Properties predicted by machine learning (not simulated directly):

Crystal & Symmetry & Case & Theory & Remark & Result \\
\hline
YSeBr & P4/nmm, tetragonal & point defect Se$_{\mathrm{Br}}$ & ML-r²SCAN+rVV10 with HSE06 band edges & further charges may be stable & (+1/0) charge transition level above the VBM 0.41 eV \\
GaRhO3 & Pnma & - & ML-r2SCAN meta-GGA & - & hole eff. mass 2.88 m_e \\
Hf$_{9}$Zr$_{3}$Al$_{3}$BN$_{20}$ & Cm, monoclinic & - & ML-r2SCAN meta-GGA & - & ε$_{∞}$ 7.52 \\
bcc Mo(110) on top of orthorhombic RuGa$_{2}$(111) & - & - & ML-r²SCAN+rVV10 & this method failed a lab check & ideal work of separation (W$_{sep}$) 3.85 J/m² \\
Y2TiO5 & Pnma & neutral O vacancy, O-rich & ML-HSE06 hybrid DFT & - & energy of formation 5.94 eV \\
Ce$_{3}$Cd$_{4}$CuSb$_{3}$O$_{14}$ & P2$_{1}$/c, monoclinic & - & ML-r²SCAN+U & - & electron effective mass 3.3 m_e \\
Ca$_{2}$LaNbO$_{6}$ & Pc, monoclinic & point defect Zr$_{\mathrm{La}}$ & ML-r²SCAN with HSE06 band edges & further charges may be stable & (0/−1) charge transition level above the VBM 4.81 eV \\
tetragonal ThOSe(001) on top of β-PbF$_{2}$(110), lattice match 2 & - & - & ML-r²SCAN+rVV10 & this method failed a lab check & ideal work of separation (W$_{sep}$) 0.46 J/m² \\
Rb$_{2}$Ti$_{4}$Mo$_{9}$S$_{12}$ & R$\bar{3}$c, rhombohedral & neutral point defect Va$_{\mathrm{Mo}}$, Mo-rich chemical potentials & ML-r2SCAN meta-GGA & - & energy of formation 1.81 eV \\
glassy GeSiSe (atomic ratio Ge:Si:Se = 29:8:63) & - & - & an ML model of a learned potential & - & mass density (ρ) 3.98 g/cc \\
Mn$_{2}$TeS$_{3}$ & Pbca, orthorhombic & - & ML-r²SCAN+U and HSE06 & - & ε(0) 17.1 \\
Rb$_{2}$MgZn$_{3}$F$_{12}$ & P1, triclinic & - & ML-r2SCAN meta-GGA & - & estimated E$_{g}$ 0.05 eV \\